A single silver impurity atom in Pb (space group I41/amd) was studied in ML-r2SCAN, where its solution energy relative to the elemental solute equals 0.45 eV. Within ML-evGW0, BeZnTe2 (space group P-4m2) is found to have a predicted energy gap of 3.07 eV.